Approximate values from a learned model (not simulated directly).

We ran ML-r²SCAN+rVV10 on Cu3Au(111) on ThO2(110) (fluorite structure) (remark: this method failed a lab check) and found that its work of separation W_sep is 0.94 J/m2.

When K(110) on spinel-structured MgGa2O4(001) is calculated with ML-r²SCAN+rVV10 (remark: this method failed a lab check), the work of separation W_sep is 0.50 J/m2.

We ran ML-r²SCAN+rVV10 on Pt3Sn(111) on BaO-ended cubic perovskite-structured BaZrO3(001) (remark: this method failed a lab check) and found that its work of separation W_sep is 0.97 J/m2.

When Tl(0001) on andalusite-structured Al2SiO5(101) is calculated with ML-r²SCAN+rVV10 (remark: this method failed a lab check), the work of separation W_sep is 0.39 J/m2.

We ran ML-r²SCAN+rVV10 on Cu(001) on S-ended 211 MAX-structured Ti2SC(0001) (remark: this method failed a lab check) and found that its work of separation W_sep is 2.08 J/m2.

We ran ML-r²SCAN+rVV10 on Fe(110) on X1 oxyorthosilicate-structured La2SiO5(−101) (remark: this method failed a lab check) and found that its work of separation W_sep is 1.31 J/m2.

We ran ML-r²SCAN+rVV10 on Cu(111) on BaF2(110) (fluorite structure) (remark: this method failed a lab check) and found that its work of separation W_sep is 0.38 J/m2.

We ran ML-r²SCAN+rVV10 on Bi(0001) on SiO2(100) (rutile type) (remark: this method failed a lab check) and found that its work of separation W_sep is 0.22 J/m2.

We ran ML-r²SCAN+rVV10 on Pt(001) on Mo-ended A15-structured Mo3Si(001) (remark: this method failed a lab check) and found that its work of separation W_sep is 4.98 J/m2.

When NiAl(110) on Pt-ended delafossite-structured PtCoO2(0001) is calculated with ML-r²SCAN+rVV10 (remark: this method failed a lab check), the work of separation W_sep is 5.45 J/m2.

When CoAl(110) on CaSnO3(001) (orthorhombic perovskite structure) is calculated with ML-r²SCAN+rVV10 (remark: this method failed a lab check), the work of separation W_sep is 2.31 J/m2.

We ran ML-r²SCAN+rVV10 on TiAl(101) on rutile-structured MgF2(100) (remark: this method failed a lab check) and found that its work of separation W_sep is 0.55 J/m2.

We ran ML-r²SCAN+rVV10 on CoAl(110) on rhombohedral oxyfluoride-structured YOF(0001) (remark: this method failed a lab check) and found that its work of separation W_sep is 0.40 J/m2.

When AgMg(110) on ZrO2(101) (tetragonal zirconia type) is calculated with ML-r²SCAN+rVV10 (remark: this method failed a lab check), the work of separation W_sep is 0.96 J/m2.

When CoAl(110) on rhenium trioxide-structured ReO3(110) is calculated with ML-r²SCAN+rVV10 (remark: this method failed a lab check), the work of separation W_sep is 1.57 J/m2.

When Cu(001) on matlockite-structured LaOCl(001) is calculated with ML-r²SCAN+rVV10 (remark: this method failed a lab check), the work of separation W_sep is 0.49 J/m2.

When RuAl(110) on zircon-structured ScPO4(100) is calculated with ML-r²SCAN+rVV10 (remark: this method failed a lab check), the work of separation W_sep is 0.77 J/m2.

When Bi(0001) on MoN-ended δ-MoN-structured MoN(11−20) is calculated with ML-r²SCAN+rVV10 (remark: this method failed a lab check), the work of separation W_sep is 1.26 J/m2.

When Be(0001) on B-ended CuAl2-structured Mo2B(001) is calculated with ML-r²SCAN+rVV10 (remark: this method failed a lab check), the work of separation W_sep is 3.65 J/m2.

We ran ML-r²SCAN+rVV10 on Sc(0001) on rock salt-structured MgO(001) (remark: this method failed a lab check) and found that its work of separation W_sep is 1.06 J/m2.

When Rh(001) on Ti2N(110) (anti-rutile structure) is calculated with ML-r²SCAN+rVV10 (remark: this method failed a lab check), the work of separation W_sep is 4.88 J/m2.

When Cu3Au(111) on Ta2C(0001) (anti-CdI2 structure) is calculated with ML-r²SCAN+rVV10 (remark: this method failed a lab check), the work of separation W_sep is 4.22 J/m2.

When Pt(111) on fluorite-structured PbF2(110) is calculated with ML-r²SCAN+rVV10 (remark: this method failed a lab check), the work of separation W_sep is 0.67 J/m2.

When Ag(111) on wolframite-structured MgWO4(−111) is calculated with ML-r²SCAN+rVV10 (remark: this method failed a lab check), the work of separation W_sep is 0.55 J/m2.

When In(101) on rock salt-structured LiCl(001) is calculated with ML-r²SCAN+rVV10 (remark: this method failed a lab check), the work of separation W_sep is 0.25 J/m2.

When Ir(111) on TiSi-ended Mn5Si3-structured Ti5Si3(10−11) is calculated with ML-r²SCAN+rVV10 (remark: this method failed a lab check), the work of separation W_sep is 4.95 J/m2.

We ran ML-r²SCAN+rVV10 on Ir(111) on Si3N4(0001) (β-silicon nitride type) (remark: this method failed a lab check) and found that its work of separation W_sep is 2.05 J/m2.

We ran ML-r²SCAN+rVV10 on Zn(0001) on bismite-structured Bi2O3(−101) (remark: this method failed a lab check) and found that its work of separation W_sep is 0.57 J/m2.

We ran ML-r²SCAN+rVV10 on Sb(0001) on rock salt-structured TiC(110) (remark: this method failed a lab check) and found that its work of separation W_sep is 1.95 J/m2.

When CoAl(110) on rutile-structured SnO2(101) is calculated with ML-r²SCAN+rVV10 (remark: this method failed a lab check), the work of separation W_sep is 2.64 J/m2.

We ran ML-r²SCAN+rVV10 on Ni(001) on rock salt-structured TaC(001) (remark: this method failed a lab check) and found that its work of separation W_sep is 3.56 J/m2.

We ran ML-r²SCAN+rVV10 on CuPd(110) on Sr-ended orthorhombic perovskite-structured SrHfO3(010) (remark: this method failed a lab check) and found that its work of separation W_sep is 1.11 J/m2.